Estimates from a network trained on simulations for real and hypothetical materials (not simulated directly)

| crystal | space group | theory | estimated band gap with SOC [eV] |
|---|---|---|---|
| Rh2SnIn4 | No. 166 | ML-r²SCAN | 0.0 |
| GaSn10Pu4SbO32 | No. 1 | ML-HSE06 | 2.7 |